Values estimated by a neural network for real and hypothetical materials:

compound  symmetry  system  method  remark  result
(310) Li4Cu2AlSb2BO10 surface  P222_1  -  ML-DFT (r2SCAN)  -  ionization energy 4.53 eV
amorphous Hf87W13 oxide  -  -  ML-r2SCAN+rVV10  a learned potential made the glass  density 8.82 g/cm³
ZrBeB  P-3  -  ML-DFT (r2SCAN)  -  phonon-limited resistivity at 300 K 20.3 μΩ cm
Zr5Hg4  P63/mcm  -  ML-DFT (r2SCAN)  -  bulk modulus 108 GPa
ZrCoSi  Pnma  neutral Zr-site vacancy, Zr-rich  ML-DFT (r2SCAN)  -  formation energy 4.26 eV
Y6WSb2  P-62m  -  ML-r2SCAN+rVV10  -  shear modulus 39.2 GPa
TbIn2Cu4SbP13  Im-3  -  ML-DFT (r2SCAN)  -  shear modulus 48.8 GPa
MgSe(100) (Fm-3m) covered by Cu2S(100) (P4_32_12)  -  -  ML-r2SCAN+rVV10 with HSE06 band edges  -  valence offset (film less substrate) 0.36 eV
(31-2) Sc4Mg surface  C2/m  -  ML-DFT (r2SCAN)  -  surface energy 1.14 J/m2
Ba2GaTaO6  P2_1/m  -  ML-r2SCAN+U  without LO-TO splitting  highest zone-center phonon frequency 832 cm-1
Y3RhPd2In3  Cm  -  ML-DFT (r2SCAN)  -  plasma frequency 3.45 eV
amorphous strontium hafnium tantalum oxide (Hf/(Sr+Hf+Ta) = 0.38, Ta/(Sr+Hf+Ta) = 0.15)  -  -  ML-r2SCAN+rVV10  a learned potential made the glass  density 6.77 g/cm³
Mo(110) on VSi2(0001) (C40 structure)  -  -  ML-r2SCAN+rVV10  this method failed a lab check  work of separation 4.93 J/m²
(11-20) ScMoN3 surface  R3c  from the bulk band edges  ML-hybrid DFT (HSE06)  -  ionization energy 6.80 eV
Ta4SiC2  Cmcm  -  ML-DFT (r2SCAN)  -  plasma frequency 3.20 eV
SrTiO3/K0.5Ag0.5SbO3 heterostructure, strained to AgSbO3 (001)  -  -  an ML model of a dielectric-dependent hybrid + SOC  this method failed a lab check  electron barrier from the first layer into the second -2.18 eV